Machine-learning estimates, not calculations

According to ML-estimated r²SCAN+rVV10, antifluorite Rh2P(111)/rutile-type RuO2(101) has a W_sep of 1.82 J/m².
At the ML-estimated r²SCAN+rVV10 level, tetragonal InGaSb2(001) [zincblende (100)]/tetragonal PrOBr(001) shows a W_sep of 0.19 J/m².
According to ML-estimated r²SCAN+rVV10, hexagonal Mg(0001)/rhombohedral double perovskite Ba2BiSbO6(0001) (remark: this method failed a lab check: work of separation) has a W_sep of 1.19 J/m².
At the ML-estimated r²SCAN+rVV10 level, body-centered cubic Na(100)/L12 ThRh3(111) shows a W_sep of 1.33 J/m².
According to ML-estimated r²SCAN+rVV10, tetragonal AgLaOS(102)/B1 LiH(100) has a W_sep of 0.71 J/m².
At the ML-estimated r²SCAN+rVV10 level, cubic ErAuSn(110)/B2 TlCl(110) shows a W_sep of 1.19 J/m².
At the ML-estimated r²SCAN+rVV10 level, I4/mcm Mo5Si3(110) on Pmc21 ScAlN2(110) [wurtzite (10-10)] (remark: this method failed a lab check: work of separation) shows a W_sep of 2.3 J/m².
According to ML-estimated r²SCAN+rVV10, B32 LiGa(111)/monoclinic NiPS3(001) (remark: this method failed a lab check: work of separation) has a W_sep of 0.66 J/m².
At the ML-estimated r²SCAN+rVV10 level, P4/mbm Mo3B2(201) on P4/nmm LaOCl(001) (remark: this method failed a lab check: work of separation) shows a W_sep of 0.55 J/m².
At the ML-estimated r²SCAN+rVV10 level, cubic PtSn2(111)/cubic ScAl3(110) shows a W_sep of 1.98 J/m².
At the ML-estimated r²SCAN+rVV10 level, zinc-blende BN(110)/monoclinic LaNbO4(010) shows a W_sep of 1.58 J/m².
According to ML-estimated r²SCAN+rVV10, orthorhombic PdP2O6(010)/orthorhombic perovskite BaTiO3(100) has a W_sep of 0.92 J/m².